Neural-network predictions for known or invented materials.

ML-r²SCAN run on Pd4Sb (space group P-1) finished: energy of formation = -0.33 eV per atom
ML-HSEsol run on KCaBrF4 (space group Pnma) (remark: without LO-TO splitting) finished: top optical phonon = 485 cm⁻¹
ML-r²SCAN+rVV10 with HSE06 band edges run on OsAs₂(010) deposited on WS₂(0001) finished: valence offset (film less substrate) = -0.43 eV
ML-r²SCAN with HSE06 band edges run on ordered V₂Zn₀.₅Cd₀.₅GeTe₄ (space group P2₁/c), Cd on the vanadium site (Cd_V) (remark: further charges may be stable) finished: transition level above valence band (+1/0) = 0.22 eV
ML-r²SCAN run on RuBe₃ intermetallic (space group Pmma), neutral vacant Ru site (VRu), Ru-rich conditions finished: defect formation energy = 3.11 eV
ML-r²SCAN run on BaAgTe2O8 (space group P-1) finished: shear modulus = 32.5 GPa
ML-r²SCAN+rVV10 run on monolayer SnS on ZrSiSe finished: unrelaxed work of separation = 0.34 J/m²
ML-r²SCAN run on Ca3 O2 Se1 (space group Immm) finished: hole mass = 0.86 m_e
ML-r²SCAN run on Zr₅Ga₂Al intermetallic (space group I4/mmm), (210)-oriented surface finished: surface energy = 1.78 J/m²
an ML model of the study of adsorption in HSE06+D4 (starting from r²SCAN's structures) run on (111) zirconium(IV) carbide surface (space group Fm-3m) finished: adsorption energy of N by HSE06+D4 = -1.62 eV
ML-r²SCAN with HSE06 band edges run on AlNbO4 (space group I-4), Mo on Nb's site (remark: further charges may be stable) finished: transition level above valence band (+1/0) = 4.06 eV
ML-r²SCAN run on HfNiGe (space group I4/mmm), neutral Ge vacancy, Ge-rich finished: defect formation energy = 3.54 eV
ML-r²SCAN+rVV10 run on K7O2I2Cl (space group I4/mmm) finished: energy of formation = -1.57 eV per atom
an ML model of a dielectric-dependent hybrid with spin–orbit coupling run on junction between LaScO₃ and BiInO₃ (substrate: LaInO₃(001)) (remark: this method failed a lab check) finished: hole barrier from the first layer into the second = -0.77 eV
an ML model of a dielectric-dependent hybrid with spin–orbit coupling run on junction between KₓAg₁₋ₓNbO₃ (x = 0.5) and AgNbO₃ (substrate: PbTiO₃(001)) (remark: this method failed a lab check) finished: electron barrier from the first layer into the second = -0.03 eV
an ML model of a dielectric-dependent hybrid with spin–orbit coupling run on β-Al0.5In0.25Ga1.25O3/β-Al0.5Ga1.5O3 on β-Al0.25In0.25Ga1.5O3(010) (remark: this method failed a lab check) finished: hole barrier from the first layer into the second = 0.01 eV